SiRh3Sn4 (P-6m2), (0001) surface by ML-DFT (r2SCAN) => F adsorption energy (r2SCAN) -0.81 eV
ScRu2Sb(110) slab (Fm-3m) by ML-DFT (r2SCAN) => O adsorption energy (r2SCAN) -1.19 eV
Hf2TiPd4Sb4(001) slab (I-42m) by ML-RPBE => DFT (RPBE) adsorption energy for C* 3.19 eV
CaLa8Y2(120) slab (C2/m) by ML-DFT (r2SCAN) => H adsorption energy (r2SCAN) -1.03 eV
Tm2Ir12As7 (P-6), (10-10) surface by ML-DFT (r2SCAN) => DFT-r2SCAN H2O adsorption energy -0.94 eV
Pd2Sb(100) slab (Pnma) by ML-RPBE => DFT (RPBE) adsorption energy for H* 0.15 eV
Ti2C (P-3m1), (10-10) surface by ML-DFT (r2SCAN) => F adsorption energy (r2SCAN) -3.26 eV
LaMg2Ga9 (R-3m), (02-21) surface by an ML model of the study of adsorption in HSE06 (starting from r2SCAN's structures) => H adsorption energy (HSE06) -0.02 eV
C5H11MnNO6(100) slab (Cc) by ML-RPBE => CH3 adsorption energy (RPBE) 1.37 eV
Y3ScSb4 (Pm-3m), (111) surface by an ML model of the study of adsorption in HSE06+D4 (starting from r2SCAN+rVV10's structures) => adsorption energy of sulfur from HSE06 with the D4 dispersion correction -1.80 eV
Y5Te5Se2(001) slab (C2/m) by ML-RPBE => DFT (RPBE) adsorption energy for S* -1.35 eV
Zn3O2S(101) slab (Pmc2_1) by ML-RPBE => DFT (RPBE) adsorption energy for N* 2.70 eV
La2CuZnO6 (R-3), (11-20) surface by ML-DFT (r2SCAN) => DFT-r2SCAN CH3 adsorption energy -0.60 eV
CoNiCuSi(100) slab (F-43m) by ML-RPBE => DFT (RPBE) adsorption energy for S* -1.87 eV
Pd2RhSi(131) slab (Fmmm) by ML-DFT (r2SCAN) => H adsorption energy (r2SCAN) -0.63 eV
Ba2CaMoO6(110) slab (Fm-3m) by ML-DFT (r2SCAN) => H adsorption energy (r2SCAN) -0.60 eV
Zr3Au2Zn9(105) slab (Immm) by ML-RPBE => DFT (RPBE) adsorption energy for S* -2.33 eV
Zr4Re2Sn(100) slab (Fd-3m) by ML-RPBE => DFT (RPBE) adsorption energy for O* -2.53 eV
MnFeRh6(221) slab (P4/mmm) by ML-RPBE => DFT (RPBE) adsorption energy for N* -0.42 eV
NiPt2SnAs2(10-10) slab (P6_3/mmc) by ML-RPBE => DFT (RPBE) adsorption energy for H* -0.12 eV
TiV2MoO10(211) slab (P4/n) by ML-RPBE => DFT (RPBE) adsorption energy for Cl* 0.96 eV
CaSc6Ag2Te12 (C2/m), (001) surface by ML-RPBE => COOH adsorption energy (RPBE) -0.23 eV
MoAlBe(001) slab (Cmcm) by an ML model of the study of adsorption in HSE06+D4 (starting from r2SCAN's structures) => ΔE_ads(CO) at the HSE06-D4 level -2.41 eV
MgNiBi(110) slab (F-43m) by an ML model of the study of adsorption in HSE06 (starting from r2SCAN's structures) => HSE06 adsorption energy of CO -1.83 eV